Calculated results with some random noise added

compound & space group & system & functional & remark & result \\
\hline
molybdenite (moly disulfide) & P6$_3$/mmc, no. 194 & Cl atom occupying a S lattice site adjacent to a vacant Mo site (Cl$_\text{S}$–Vac$_\text{Mo}$) & approximate HSE06 & Cl_S–v_Mo(-3) may not be converged & E$_c$ − ε(-2/-3) -0.01 eV \\
c-diindium trioxide & - & Al atom occupying an In lattice site adjacent to an Al atom occupying an In lattice site (Al$_\text{In}$–Al$_\text{In}$) & approximate HSE06 & - & E$_c$ − ε(+1/0) 2.03 eV \\
wurtzite aluminium nitride & - & Si atom occupying an Al lattice site adjacent to a N self-interstitial (Si$_\text{Al}$–N$_\text{i}$) & approximate HSE06 & - & E$_c$ − ε(+1/0) 3.86 eV \\
ZB gallium monoarsenide & - & antisite Ga on the As sublattice adjacent to a Zn atom occupying a Ga lattice site (Ga$_\text{As}$–Zn$_\text{Ga}$) & approximate HSE06 & - & E$_c$ − ε(+1/0) 1.05 eV \\
alpha-quartz SiO2 & P3221 & F on O's site next to Mg on Si's site & approximate HSE06 & the host may rearrange around F_O–Mg_Si(+2); the host may rearrange around F_O–Mg_Si(+1) & E$_c$ − ε(+2/+1) 7.25 eV \\
monoclinic HfO2 & P21/c & Ba on Hf's site next to Ta on Hf's site & approximate HSE06 & the host may rearrange around Ba_Hf–Ta_Hf(+1) & E$_c$ − ε(+1/-1) 4.58 eV \\
baddeleyite (zirconium(IV) oxide) & - & Ge atom occupying a Zr lattice site adjacent to an O self-interstitial (Ge$_\text{Zr}$–O$_\text{i}$) & approximate HSE06 & - & E$_c$ − ε(-2/-4) 1.33 eV \\
alpha-gallium mononitride & - & Ge atom occupying a Ga lattice site adjacent to a Mn atom occupying a Ga lattice site (Ge$_\text{Ga}$–Mn$_\text{Ga}$) & approximate HSE06 & - & E$_c$ − ε(+2/+1) 2.65 eV \\
rhombohedral LaAlO3 & R-3c & vacancy of Al next to a vacancy of O & approximate HSE06 & - & E$_c$ − ε(-1/-2) 1.09 eV \\